{"formula": "Mg2HfAsO6", "sg": "P1", "xc": "ML-r2SCAN+U", "shear modulus of elasticity [GPa]": 79}
{"formula": "1L-Bi2Se3/WSi2(110) interface", "xc": "ML-r2SCAN+rVV10", "rigid work of separation [J/m²]": 1.46}
{"formula": "Cs2Ca(SeO3)2", "sg": "R-3m", "xc": "ML-DFT-r2SCAN", "CBM effective mass [m₀]": 2.37}
{"formula": "ThZr3Ir2", "sg": "Fd-3m", "case": "(100) surface", "xc": "ML-DFT-r2SCAN", "surface energy σ [J/m²]": 1.55}